Surrogate-model predictions

| formula | space group | case | theory | remark | result |
|---|---|---|---|---|---|
| fcc rhodium | Fm3̄m, cubic | Fᵢ diffusion | ML-estimated r2SCAN | - | migration barrier 0.85 eV |
| zinc-blende gallium arsenide | F4̄3m, cubic | N in an interstitial position next to an Al-for-Ga substitution | surrogate HSE06 | - | binding energy E_b (positive means attraction) for Al_Ga[0] + Nᵢ[1+] ⇌ (Al_Ga–Nᵢ)[1+] 0.33 eV |
| 4H-SiC | P63mc | Mg on Si's site next to Si on C's site | surrogate HSE06 | - | binding energy E_b (positive means attraction) for Fermi energy at mid-gap 0.3 eV |
| cubic yttrium oxide | - | Ni in an interstitial position next to the O vacancy | ML-estimated HSE06 | shallow levels aren't counted | transition level ε(1+/0) measured down from the CBM 1.61 eV |
| CaF2 | Fm-3m | interstitial C next to interstitial F | surrogate HSE06 | - | binding energy E_b (positive means attraction) for Cᵢ[0] + Fᵢ[1−] ⇌ (Cᵢ–Fᵢ)[1−] 0.42 eV |
| diamond cubic silicon | Fd3̄m, cubic | substitutional F dopant next to a substitutional As dopant | ML-HSE06 | - | binding energy E_b (positive means attraction) for As_Si[1+] + F_Si[1+] ⇌ (As_Si–F_Si)[2+] 0.73 eV |
| cuprite cuprous oxide | Pn3̄m, cubic | interstitial vanadium diffusion, charge state +3 | surrogate r2SCAN | - | migration barrier 0.63 eV |
| ZnTe | F-43m | Se on Te's site next to a vacancy of Te | estimated HSE06 | shallow levels aren't counted | transition level ε(2+/0) measured from the VBM 1 eV |
| Al2O3 | C2/m | Ni migration by the interstitial mechanism, θ-phase, charge +1 | ML-r2SCAN | - | migration barrier 0.16 eV |
| germanium-I | - | vanadium in an interstitial position next to H in an interstitial position | estimated HSE06 | shallow levels aren't counted | transition level ε(1+/0) measured down from the CBM 0.32 eV |
| α-quartz silica | - | Li in an interstitial position next to an O antisite on the Si site | ML-estimated HSE06 | - | binding energy E_b (positive means attraction) for O_Si[2−] + Liᵢ[0] ⇌ (O_Si–Liᵢ)[2−] 4.17 eV |
| zinc-blende ZnSe | F4̄3m, cubic | Se-vacancy-assisted migration of Se-site Ga, charge state +3 | estimated r2SCAN | - | migration barrier 1.59 eV |
| wurtzite GaN | P63mc | C on Ga's site next to interstitial vanadium (V, which isn't a vacancy) | estimated HSE06 | - | binding energy E_b (positive means attraction) for neutral defects 2.49 eV |
| periclase (magnesium oxide) | - | native O interstitial next to a Zn-for-Mg substitution | ML-HSE06 | - | binding energy E_b (positive means attraction) for Zn_Mg[0] + Oᵢ[2−] ⇌ (Zn_Mg–Oᵢ)[2−] 0.3 eV |
| monoclinic HfO2 | P21/c | Ag on Hf's site next to Mg on Hf's site | ML-estimated HSE06 | shallow levels aren't counted | transition level ε(2−/3−) measured down from the CBM 3.97 eV |
| bixbyite scandium oxide | Ia3̄, cubic | Moᵢ diffusion, charge state +4 | estimated HSE06 | - | migration barrier 2.28 eV |
| IGZO (InGaZnO₄) | P2/m, monoclinic | K in an interstitial position next to a Sb-for-Zn substitution, an ordered alloy | ML-HSE06 | shallow levels aren't counted | transition level ε(1+/0) measured from the VBM 2.96 eV |
| zinc-blende gallium antimonide | F4̄3m, cubic | Sᵢ diffusion, charge state 0 | surrogate r2SCAN | - | migration barrier 0.79 eV |
| β-silicon nitride | - | Mg-for-Si substitution next to a C-for-N substitution | estimated HSE06 | shallow levels aren't counted | transition level ε(2+/1+) measured from the VBM 0.76 eV |
| zinc-blende boron arsenide | F4̄3m, cubic | Crᵢ diffusion, charge state 0 | ML-HSE06 | - | migration barrier 2.26 eV |
| monoclinic gallium oxide | - | Si-for-O substitution next to a La-for-Ga substitution | ML-predicted HSE06 | shallow levels aren't counted | transition level ε(5+/4+) measured from the VBM 1 eV |
| m-zirconia | - | Ta-for-Zr substitution next to an Al-for-Zr substitution | ML-estimated HSE06 | - | binding energy E_b (positive means attraction) for Fermi energy at the conduction band edge 0.09 eV |
| rhombohedral perovskite lanthanum aluminate | - | Ca-for-La substitution next to a Be-for-Al substitution | ML-predicted HSE06 | - | binding energy E_b (positive means attraction) for Fermi energy at the conduction band edge -0.15 eV |
| Au | Fm-3m | Pt migration by the vacancy mechanism, fcc, on Au's site, paired with a vacancy of Au | ML-estimated r2SCAN | - | migration barrier 1.09 eV |